Neural-network predictions for materials that may not exist (not simulated directly).

We ran ML-r2SCAN+rVV10 on the K (110)/V-ended A15-type V3Si (111) interface and found that its interface spacing is 2.40 angstrom. When the In (101)/ThH2-type Pt2Si (101) interface is calculated with ML-r2SCAN+rVV10, the interface spacing is 2.10 angstrom.